Q: What does ML-r2SCAN meta-GGA give for ScRh2Ge2 (I4/mmm)?
A: The bare plasma frequency ω_pl is 4.09 eV.

Q: What does ML-r2SCAN+rVV10 give for AlRhS2 (P3m1)?
A: The bare plasma frequency ω_pl is 3.71 eV.

Q: What does ML-r2SCAN meta-GGA give for Sr2NiPt6Si (R-3m)?
A: The bare plasma frequency ω_pl is 2.83 eV.

Task: estimate the ML-r2SCAN meta-GGA result for Ti2WIr2HfAl2 (P-4m2).
Answer: bare plasma frequency ω_pl 2.06 eV

Q: What does ML-r2SCAN meta-GGA give for ZrNi9Au2 (P4/mmm)?
A: The bare plasma frequency ω_pl is 3.50 eV.

Task: estimate the ML-r2SCAN meta-GGA result for PtCu (P-6m2).
Answer: bare plasma frequency ω_pl 7.16 eV

Task: estimate the ML-r2SCAN meta-GGA result for ZnV7O16 (Pm).
Answer: bare plasma frequency ω_pl 0.84 eV

Task: estimate the ML-r2SCAN meta-GGA result for Ti3Ni (Cmcm).
Answer: bare plasma frequency ω_pl 2.07 eV

Q: What does ML-r2SCAN meta-GGA give for MnTiAl2 (P4/mmm)?
A: The bare plasma frequency ω_pl is 4.03 eV.

Task: estimate the ML-r2SCAN meta-GGA result for Nb3CoRh2 (Cmmm).
Answer: bare plasma frequency ω_pl 4.94 eV

Q: What does ML-r2SCAN meta-GGA give for GaP2 (Cmmm)?
A: The bare plasma frequency ω_pl is 3.95 eV.

Q: What does ML-r2SCAN meta-GGA give for Ca2Ag3Au2 (C2/m)?
A: The bare plasma frequency ω_pl is 5.03 eV.

Task: estimate the ML-r2SCAN meta-GGA result for Hf3Zr3RhBi2 (P-62m).
Answer: bare plasma frequency ω_pl 3.36 eV

Q: What does ML-r2SCAN meta-GGA give for CaLaNi4Pt6 (P6/mmm)?
A: The bare plasma frequency ω_pl is 3.82 eV.

Task: estimate the ML-r2SCAN+rVV10 result for Ba3Fe2Sn4 (C2/m).
Answer: bare plasma frequency ω_pl 1.34 eV

Q: What does ML-r2SCAN meta-GGA give for SrSb2Pd4Au (P63/mmc)?
A: The bare plasma frequency ω_pl is 4.74 eV.

Q: What does ML-r2SCAN meta-GGA give for Pd5Au6Bi (Immm)?
A: The bare plasma frequency ω_pl is 4.47 eV.

Task: estimate the ML-r2SCAN meta-GGA result for Sc2Rh2Sn (Immm).
Answer: bare plasma frequency ω_pl 4.06 eV

Task: estimate the ML-r2SCAN meta-GGA result for Ca8Hf4TiMoRh2 (P-31m).
Answer: bare plasma frequency ω_pl 2.07 eV

Q: What does ML-r2SCAN meta-GGA give for Y3Ti3Co2N5 (C2/m)?
A: The bare plasma frequency ω_pl is 1.93 eV.

Q: What does ML-r2SCAN meta-GGA give for Pd3Ga2Sn (Cmmm)?
A: The bare plasma frequency ω_pl is 6.44 eV.

Task: estimate the ML-r2SCAN meta-GGA result for Mg2Ti5Al10Co (P63/mmc).
Answer: bare plasma frequency ω_pl 2.17 eV

Task: estimate the ML-r2SCAN meta-GGA result for TaGa3Os4 (Pm-3m).
Answer: bare plasma frequency ω_pl 5.52 eV

Q: What does ML-r2SCAN meta-GGA give for La8Co3Rh (Cm)?
A: The bare plasma frequency ω_pl is 2.04 eV.